ML estimates for materials that may not exist.

We ran ML-r2SCAN+U on FeO4Y2 (space group I4_1/amd, #141) (at 300 K) and found that its isotopically pure lattice thermal conductivity is 6 W/(m K).

When AlCaMnO4 (space group Pnma, #62) (at 300 K) is calculated with ML-r2SCAN+U, the isotopically pure lattice thermal conductivity is 8 W/(m K).

We ran ML-r²SCAN on Lu4TiGe2O12 (space group P-1) and found that its mean lattice thermal conductivity with one isotope of each element at 300 K by the Boltzmann equation in r2SCAN is 5 W/(m K).

When BeCdTeS (space group R3m) is calculated with ML-r2SCAN+rVV10, the mean lattice thermal conductivity with one isotope of each element at 300 K by the Boltzmann equation in r2SCAN is 10 W/(m K).

When Ti2Se2O7F2 (space group P-1) (at 300 K) is calculated with ML-r2SCAN+U+rVV10, the isotopically pure lattice thermal conductivity is 2.5 W/(m K).

When BaO6TeZr (space group P-31c, #163) is calculated with ML-r²SCAN, the mean lattice thermal conductivity with one isotope of each element at 300 K by the Boltzmann equation in r2SCAN is 4 W/(m K).

We ran ML-r2SCAN+rVV10 on S6Ti2Zr (space group P-31m, #162) (at 300 K) and found that its isotopically pure lattice thermal conductivity is 5 W/(m K).

When Ba2CuO3 (space group C2/m, #12) (at 300 K) is calculated with ML-r2SCAN+U, the isotopically pure lattice thermal conductivity is 4 W/(m K).

When ordered K2.5Li0.5AuSi4 (space group Pbca, #61) is calculated with ML-r²SCAN, the mean lattice thermal conductivity with one isotope of each element at 300 K by the Boltzmann equation in r2SCAN is 0.5 W/(m K).

We ran ML-r2SCAN+rVV10 on La4SnPtSe6O4 (space group P-3m1) (temperature: 300) and found that its mean lattice thermal conductivity with one isotope of each element at 300 K by the Boltzmann equation in r2SCAN is 2.9 W/(m K).

We ran ML-r²SCAN on CaMg4O5 (space group C2/m, #12) (at 300 K) and found that its isotopically pure lattice thermal conductivity is 13 W/(m K).

When B3DyO13PbSi3 (space group P3, #143) (temperature: 300) is calculated with ML-r²SCAN, the mean lattice thermal conductivity with one isotope of each element at 300 K by the Boltzmann equation in r2SCAN is 2.6 W/(m K).

When BCuMg14S16 (space group I-42m, #121) is calculated with ML-r2SCAN+rVV10, the mean lattice thermal conductivity with one isotope of each element at 300 K by the Boltzmann equation in r2SCAN is 5 W/(m K).

We ran ML-r²SCAN on CdMoO6Sr2 (space group P-3, #147) (at 300 K) and found that its isotopically pure lattice thermal conductivity is 1.8 W/(m K).

When O4SbSc (space group P2/c, #13) (temperature: 300) is calculated with ML-r²SCAN, the mean lattice thermal conductivity with one isotope of each element at 300 K by the Boltzmann equation in r2SCAN is 16 W/(m K).

We ran ML-r²SCAN on AlKMgSb2 (space group P3m1, #156) (temperature: 300) and found that its mean lattice thermal conductivity with one isotope of each element at 300 K by the Boltzmann equation in r2SCAN is 3 W/(m K).

When CaAl2Sb2 (space group P2/m) (at 300 K) is calculated with ML-r2SCAN+rVV10, the isotopically pure lattice thermal conductivity is 6 W/(m K).

We ran ML-r²SCAN on O11SSeV2 (space group Fmm2, #42) (at 300 K) and found that its isotopically pure lattice thermal conductivity is 1.9 W/(m K).

When Hf7SnO16 (space group P1) (at 300 K) is calculated with ML-r²SCAN, the isotopically pure lattice thermal conductivity is 7 W/(m K).

When Sr4ZrZn3PN5 (space group R-3m) (at 300 K) is calculated with ML-r²SCAN, the isotopically pure lattice thermal conductivity is 4 W/(m K).

When Ca2GaO6V (space group P2_1/c, #14) (at 300 K) is calculated with ML-r²SCAN, the isotopically pure lattice thermal conductivity is 4 W/(m K).

We ran ML-r2SCAN+rVV10 on B6O12U (space group R-3, #148) (at 300 K) and found that its isotopically pure lattice thermal conductivity is 2.3 W/(m K).

When BaCoGaO6 (space group P312) (at 300 K) is calculated with ML-r2SCAN+U, the isotopically pure lattice thermal conductivity is 5 W/(m K).

When CuAlS (space group P213) (temperature: 300) is calculated with ML-r2SCAN+rVV10, the mean lattice thermal conductivity with one isotope of each element at 300 K by the Boltzmann equation in r2SCAN is 5 W/(m K).